Estimated by a model fitted to DFT

formula  symmetry  case  theory  result
wurtzite ZnO  -  arsenic–beryllium complex (As_Zn–Be_i)  ML-HSE06  pairing energy (As_Zn^+ + Be_i^2+ + 2 e⁻ -> (As_Zn–Be_i)^+, positive means attraction) 0.24 eV
monoclinic ZrO2  P21/c  arsenic–silicon complex (AsZr–SiZr)  surrogate HSE06  pairing energy (As_Zr^+ + Si_Zr^0 -> (As_Zr–Si_Zr)^+, positive means attraction) 0.66 eV
diamond cubic Si  Fd-3m  In on Si's site next to interstitial vanadium (V, which isn't a vacancy)  surrogate HSE06  pairing energy (In_Si^- + vanadium_i^+ -> (In_Si–vanadium_i)^0, positive means attraction) 0.7 eV
4H-SiC  -  antimony–titanium complex (SbC–TiSi)  estimated HSE06  pairing energy (Sb_C^+ + Ti_Si^0 -> (Sb_C–Ti_Si)^+, positive means attraction) 0.57 eV
A-La2O3  -  chlorine–hafnium complex (ClO–HfLa)  ML-estimated HSE06  pairing energy (Cl_O^3+ + Hf_La^+ -> (Cl_O–Hf_La)^4+, positive means attraction) 0.35 eV
corundum (Al2O3)  -  beryllium–scandium complex (BeAl–ScAl)  estimated HSE06  pairing energy (Fermi energy at the valence band edge, positive means attraction) 0.13 eV
wurtzite AlN  P63mc  Mg on Al's site next to interstitial N  ML-estimated HSE06  pairing energy (neutral pair from neutral constituents, positive means attraction) 2.57 eV
wurtzite GaN  -  beryllium–hydrogen complex (Be_i–H_i)  surrogate HSE06  pairing energy (Be_i^2+ + H_i^+ -> (Be_i–H_i)^3+, positive means attraction) -0.73 eV
monoclinic HfO2  P21/c  interstitial H next to interstitial Li  surrogate HSE06  pairing energy (H_i^+ + Li_i^+ -> (H_i–Li_i)^2+, positive means attraction) -0.09 eV
α-quartz SiO2  -  niobium–copper complex (Nb_Si–Cu_i)  surrogate HSE06  pairing energy (Fermi energy at mid-gap, positive means attraction) -0.1 eV
2H-WS2  -  silicon–tellurium complex (SiW–TeS)  ML-estimated HSE06  pairing energy (Si_W^- + Te_S^0 -> (Si_W–Te_S)^-, positive means attraction) 0.27 eV
hexagonal BN  -  beryllium–tungsten complex (BeB–WB)  ML-estimated HSE06  pairing energy (Fermi energy at the conduction band edge, positive means attraction) -0.33 eV
cassiterite (SnO2)  -  magnesium–yttrium complex (MgSn–YSn)  ML-predicted HSE06  pairing energy (neutral pair from neutral constituents, positive means attraction) 1.44 eV
beta-Si3N4  P63/m  selenium–vacancy complex (SeN–VSi)  ML-estimated HSE06  pairing energy (Se_N^+ + V_Si^- -> (Se_N–V_Si)^0, positive means attraction) 4.06 eV
HfZrO4  Pc  indium–vacancy complex (InZr–VHf), ordered alloy  surrogate HSE06  pairing energy (In_Zr^- + V_Hf^0 -> (In_Zr–V_Hf)^-, positive means attraction) 0.45 eV
zincblende GaAs  -  aluminum–strontium complex (AlGa–SrGa)  ML-predicted HSE06  pairing energy (Al_Ga^0 + Sr_Ga^- -> (Al_Ga–Sr_Ga)^-, positive means attraction) 0.06 eV
InGaZnO4  P2/m  Be on Zn's site next to Se on O's site, an ordered alloy  ML-estimated HSE06  pairing energy (Be_Zn^0 + Se_O^2+ -> (Be_Zn–Se_O)^2+, positive means attraction) 0.77 eV
rutile GeO2  P42/mnm  antimony–zinc complex (SbGe–ZnGe)  estimated HSE06  pairing energy (Sb_Ge^+ + Zn_Ge^2- -> (Sb_Ge–Zn_Ge)^-, positive means attraction) 0.95 eV
zincblende InP  -  magnesium–tantalum complex (MgIn–TaIn)  surrogate HSE06  pairing energy (Mg_In^- + Ta_In^2+ -> (Mg_In–Ta_In)^+, positive means attraction) 0.55 eV